Estimates for ideal, clean interfaces

Ca(001) on GaN(10−10) (wurtzite structure) / ML-predicted r2SCAN+rVV10 (remark: this method failed its lab check) / work of separation 2.01 J/m²
tantalum hemicarbide (10-10) [P-3m1]/discandium carbide (0001) [P-3m1] / ML-predicted r2SCAN+rVV10 / work of separation 4.38 J/m²
Fm-3m LaMg3(111) on P63/mmc Hf(0001) / ML-predicted r2SCAN+rVV10 / work of separation 2.51 J/m²
DyNiSb (100) [F-43m]/NaRhO2 (10-14) [R-3m] / ML-predicted r2SCAN+rVV10 / work of separation 2.24 J/m²
Im-3m Li(100) on P-3m1 SrMg2As2(10-11) / ML-predicted r2SCAN+rVV10 (remark: this method failed a lab check: work of separation) / work of separation 0.78 J/m²
Cmcm Pd3Te2(010) on Fm-3m NaCl(110) / ML-predicted r2SCAN+rVV10 (remark: this method failed a lab check: work of separation) / work of separation 0.46 J/m²
dicobalt boride (101) [I4/mcm]/titanium aluminide (101) [P4/mmm] / ML-predicted r2SCAN+rVV10 / work of separation 4.78 J/m²
Fm-3m Ni(100) on P-4m2 CdZnTe2(112) [zincblende (110)] / ML-predicted r2SCAN+rVV10 (remark: this method failed a lab check: work of separation) / work of separation 1.79 J/m²